The numbers that follow are not calculations or measurements: all are machine-learned estimates of what the specified method would give. Some random noise has been added.

Question: For an interstitial N atom as a nearest neighbour of Bi occupying one Ge site in SiGe, ordered as zinc blende (the real alloy is random), what is the neutral-pair binding energy in ML-estimated HSE06? Answer: 0.9 eV.
This section concerns Mo(110) on Co-ended CoSi(111) (FeSi structure) with 4.0e14 atoms/cm² of C where the two meet (remark: not checked against measurements), whose relaxed separation energy per unit area in ML-estimated r2SCAN is about 3.3 J/m2.
With ML-estimated r2SCAN, the interfacial segregation energy for substitutional Al on the Si site at the interface of VIr on Si(001) (remark: an idealized interface) is about -1.1 eV.
For reference, the ML-estimated r2SCAN relaxed work of separation (cost per unit area of detaching the film, with the impurity on the more favourable face) for the TiN(001)/rock salt-type NaCl(001) stack with F at a dose of 6.5e14 cm^-2 between the layers (remark: not checked against measurements) is 0.4 J/m2.
ML-estimated r2SCAN | interstitial Cu at the junction of Ti3Cu4 and Ge(001) (remark: an idealized interface) | segregation energy (best interface site versus semiconductor bulk, negative values favour pile-up) | about -1.7 eV
